We used a machine-learned model to estimate what the named method would give for every value below; these are not calculations or measurements. Some random noise has been added.

Modelling the (W_Ge + Nb_i) complex in zinc-blende Si0.5Ge0.5 (F-43m, an ordered alloy) with ML-predicted HSE06, one finds that the E_bind (positive = bound) for neutral pair from neutral constituents is 2.29 eV.
At the ML-predicted HSE06 level, the binding energy of the added interstitial for interstitial copper added to a vacancy whose nearest neighbours include one Ga in diamond cubic silicon (Fd-3m, No. 227) (remark: all defects neutral) is about 3.24 eV.
For F_Ge-Hf_Ge in diamond-cubic Ge, we find the ML-predicted HSE06 binding energy (positive if they attract) (between neutral defects) to be 2.9 eV.
Question: For the amorphous Al₀.₈Y₀.₂O₁.₅/Ge (100) heterointerface hosting chlorine at an interstitial site (remark: an idealized interface; a learned potential made the glass), what is the solute segregation energy (energy with the dopant at its preferred interface site less that with it in the semiconductor) in ML-predicted r2SCAN? Answer: about -3.4 eV.
For a complex of the Cl_Se substitutional defect and gold on the W sublattice at nearest-neighbour separation in monolayer WSe₂, the pair dissociation energy (energy needed to split the neutral pair into isolated neutral defects) at the ML-predicted HSE06 level of theory is 2.5 eV.
The ML-predicted HSE06 incremental binding energy (separate cluster and interstitial minus the combined complex, all neutral) for the copper interstitial added to a monovacancy with four S substituted in its first shell in diamond cubic Si (Fd-3m) is 0.84 eV.
[ML-predicted r²SCAN+rVV10] The film-substrate work of separation (including relaxation, with the impurity remaining on the surface where it is more stable) for a film of Ag (111) on B-terminated CuAl2-structured W₂B (001) with nitrogen at an areal density of 4.3 nm^-2 at the interface (remark: this method has passed no lab check, and failed one on pairs that react) is 1.6 J/m^2.
Within the ML-predicted HSE06 approximation, the E_bind for neutral pair from neutral constituents (isolated defects minus complex) for the Zr_i–Mo_Ga center in CuAu-I ordered InGaAs2 (an ordered alloy) takes the value 1.3 eV.
If you need the relaxed separation work (lower of the values for leaving the impurity on the film or on the substrate) for B-terminated aluminium diboride-structured ScB₂ (112̄1) coated with Sb (0001), with chlorine at 2.33 monolayer coverage at the boundary (remark: this method has passed no lab check, and failed one on pairs that react), ML-predicted r²SCAN+rVV10 gives about 1.0 J/m^2.
ML-predicted HSE06 | interstitial F next to interstitial Pt in diamond-cubic Ge (Fd-3m) | E<sub>bind</sub> (neutral pair from neutral constituents, positive means attraction) | 1.21 eV
Checked the ML-predicted HSE06 binding energy (neutral defects, isolated defects minus complex) for the copper–sodium complex (Cu_Si–Na_Ge) in zinc-blende Si0.5Ge0.5 (F-43m, ordered alloy phase) and got 1.9 eV.
In this work, the relaxed separation work for the TiN (001)/caesium chloride-structured RuSi (110) junction incorporating magnesium at a coverage of 0.58 ML (remark: not checked against measurements) at the ML-predicted r2SCAN level is 0.83 J/m^2.
The ML-predicted HSE06 data give the incremental binding energy (separate cluster and interstitial minus the combined complex, all neutral) for the defect in germanium (Ge) made by adding interstitial carbon to a single Al4V defect as about 6.0 eV.
In ML-predicted r2SCAN, the relaxed film-substrate work of separation associated with Ir (111) on B-terminated aluminium diboride-structured VB₂ (0001) with 3.7 phosphorus atoms per square nanometre trapped beneath the film (remark: not checked against measurements) is 1.4 J/m^2.
The ML-predicted r²SCAN+rVV10 functional places the relaxed work of adhesion for the Tl (0001)/delafossite-structured PtCoO₂ (112̄0) boundary decorated with 6.9 atoms/nm² of chlorine (remark: this method has passed no lab check, and failed one on pairs that react) at 1.0 J/m^2.
If you need the sequential binding energy (energy with which the preformed neutral cluster holds one further neutral interstitial) for the defect in Ge made by adding an extra hafnium atom between lattice sites to a vacancy decorated with three Sb on adjacent substitutional sites, ML-predicted HSE06 gives about 2.5 eV.
Estimated complex binding energy (energy released on pairing) for neutral pair from neutral constituents for a Fe interstitial defect neighboring Cd at the Si position in zinc-blende Si₀.₅Ge₀.₅ (#216, ordered alloy structure) (ML-predicted HSE06): 1.59 eV.
